| Formula | Symmetry | Theory | B0 [GPa] |
|---|---|---|---|
| GeSiS3 | P21/c | ML-DFT-r2SCAN | 15 |
| Zr9Si7O32 | No. 121 | ML-DFT-r2SCAN | 224 |
| TiBeAl6Ni9 | No. 198 | ML-DFT-r2SCAN | 179 |
| HfPSe4 | No. 10 | ML-r2SCAN+rVV10 | 29 |
| BaCa3HfN3 | No. 160 | ML-r2SCAN+rVV10 | 47 |
| Gd3Au7Sn3 | P63/m | ML-DFT-r2SCAN | 95 |
| MgPt3Pd2 | No. 191 | ML-DFT-r2SCAN | 186 |
| ZrTi4Co5 | No. 123 | ML-DFT-r2SCAN | 156 |
| PdB3 | No. 164 | ML-DFT-r2SCAN | 223 |
| Ba8RhPt2 | No. 12 | ML-r2SCAN+rVV10 | 12 |
| La2InSnBO8 | No. 190 | ML-r2SCAN+rVV10 | 152 |
| Ca3Al4C4S | No. 2 | ML-DFT-r2SCAN | 105 |
| WMoO4 | P-1 | ML-DFT-r2SCAN | 234 |
| HgCd3O4 | No. 221 | ML-DFT-r2SCAN | 141 |
| La3Al2Ga3 | No. 63 | ML-DFT-r2SCAN | 60 |
| LaIr3Al5 | No. 62 | ML-DFT-r2SCAN | 142 |
| SrCa3Sn4S12 | No. 38 | ML-r2SCAN+rVV10 | 55 |
| Sn3As | No. 25 | ML-r2SCAN+rVV10 | 57 |
| Mn8FeGe7N16 | No. 186 | ML-DFT-r2SCAN | 164 |
| CrCs16Si15Sb16As16 | No. 1 | ML-r2SCAN+rVV10 | 19 |
| Zn2LaWO6 | No. 14 | ML-r2SCAN+U | 150 |
| Zr2PtGa2 | No. 12 | ML-DFT-r2SCAN | 142 |
| MgNbN2 | C2/m | ML-DFT-r2SCAN | 229 |
| Pr4NiIr3 | No. 47 | ML-DFT-r2SCAN | 103 |